According to ML-HSE06, Se vacancy in Li2Al2TeSe3 [C2] (remark: further charges may be stable) has a transition level above valence band (0/-1) of 3.06 eV.

At the ML-HSE06 level, a titanium-site vacancy (V$_{Ti}$) in Ti$_{2}$Sc$_{3}$Cs$_{3}$S$_{10}$ [Cm, No. 8] (remark: further charges may be stable) shows a transition level above valence band (0/-1) of 0.91 eV.

According to ML-r2SCAN+rVV10 with HSE06 band edges, a nickel-on-indium substitution (Ni$_{In}$) in InP [F-43m, No. 216] (remark: further charges may be stable) has a transition level above valence band (0/-1) of 0.59 eV.

At the ML-r2SCAN+rVV10 with HSE06 band edges level, interstitial Hf in HfNBr [P4/nmm] (remark: further charges may be stable) shows a transition level above valence band (0/-1) of 3.18 eV.

According to ML-HSE06, P on S's site in RbBS3 [P21/c] (remark: further charges may be stable) has a transition level above valence band (0/-1) of 1.31 eV.

According to ML-HSE06, a carbon-on-oxygen substitution (C$_{O}$) in SmOBr [P4/nmm, No. 129] (remark: further charges may be stable; 4f levels left out) has a transition level above valence band (0/-1) of 3.20 eV.

According to ML-r2SCAN+rVV10 with HSE06 band edges, a cerium-site vacancy (V$_{Ce}$) in AgCeRbSe$_{3}$ [Cmcm, No. 63] (remark: further charges may be stable) has a transition level above valence band (0/-1) of 0.67 eV.

At the ML-r2SCAN+rVV10 with HSE06 band edges level, Sb on Se's site in Sr2Y2Se5 [P21/m] (remark: further charges may be stable) shows a transition level above valence band (0/-1) of 1.04 eV.

According to ML-r2SCAN with HSE06 band edges, a silver-site vacancy (V$_{Ag}$) in SnBe$_{2}$Ag$_{2}$S$_{5}$ [P2/m, No. 10] (remark: further charges may be stable) has a transition level above valence band (0/-1) of 0.09 eV.

According to ML-HSE06, a carbon-on-nitrogen substitution (C$_{N}$) in NbSr$_{2}$N$_{3}$ [C2/c, No. 15] (remark: further charges may be stable) has a transition level above valence band (0/-1) of 1.16 eV.

At the ML-r2SCAN with HSE06 band edges level, sulfur on the magnesium site (S$_{Mg}$) in Mg$_{8}$UO$_{32}$S$_{7}$ [Cmm2, No. 35] (remark: further charges may be stable) shows a transition level above valence band (0/-1) of 3.75 eV.

According to ML-HSE06, a hafnium-on-lanthanum substitution (Hf$_{La}$) in La$_{2}$TeO$_{5}$ [P2$_{1}$/c, No. 14] (remark: further charges may be stable) has a transition level above valence band (0/-1) of 3.05 eV.

At the ML-HSE06 level, a fluorine-on-phosphorus substitution (F$_{P}$) in Mg$_{2}$BaP$_{2}$ [P-3m1, No. 164] (remark: further charges may be stable) shows a transition level above valence band (0/-1) of 2.09 eV.

According to ML-r2SCAN with HSE06 band edges, sodium on the silicon site (Na$_{Si}$) in NaSi$_{2}$As$_{3}$O$_{12}$ [R-3c, No. 167] (remark: further charges may be stable) has a transition level above valence band (0/-1) of 1.81 eV.

At the ML-r2SCAN with HSE06 band edges level, Cd on N's site in Cd2TaN3 [Cmc21] (remark: further charges may be stable) shows a transition level above valence band (0/-1) of 2.09 eV.

According to ML-HSE06, a carbon-on-phosphorus substitution (C$_{P}$) in SnIn$_{2}$ZnP$_{4}$ [I-42m, No. 121] (remark: further charges may be stable) has a transition level above valence band (0/-1) of 0.04 eV.

At the ML-DD-RSH-CAM level, a lead-on-indium substitution (Pb$_{In}$) in In$_{6}$ZrSr$_{2}$RaO$_{14}$ [P-1, No. 2] (remark: further charges may be stable) shows a transition level above valence band (0/-1) of 3.66 eV.

According to ML-HSE06, a manganese-on-oxygen substitution (Mn$_{O}$) in CuYOSe [P4/nmm, No. 129] (remark: further charges may be stable) has a transition level above valence band (0/-1) of 1.57 eV.

According to ML-r2SCAN+rVV10 with HSE06 band edges, a carbon-on-oxygen substitution (C$_{O}$) in PtO$_{2}$N$_{2}$ [R-3m, No. 166] (remark: further charges may be stable) has a transition level above valence band (0/-1) of 2.24 eV.

According to ML-HSE06, C on P's site in CsGe7P15 [R3m] (remark: further charges may be stable) has a transition level above valence band (0/-1) of 0.26 eV.

At the ML-r2SCAN with HSE06 band edges level, interstitial nitrogen (N$_{i}$) in C$_{12}$H$_{8}$CuIN$_{4}$ [P-1, No. 2] (remark: further charges may be stable) shows a transition level above valence band (0/-1) of 1.32 eV.

According to ML-DD-RSH-CAM, O vacancy in Rb3Np2Pa2NbO15 [Imma] (remark: further charges may be stable) has a transition level above valence band (0/-1) of 4.05 eV.

At the ML-r2SCAN with HSE06 band edges level, N on S's site in NaScHf2S6 [P-31m] (remark: further charges may be stable) shows a transition level above valence band (0/-1) of 0.23 eV.

At the ML-r2SCAN with HSE06 band edges level, In on Al's site in LiAlSi2O6 [C2/c] (remark: further charges may be stable) shows a transition level above valence band (0/-1) of 6.51 eV.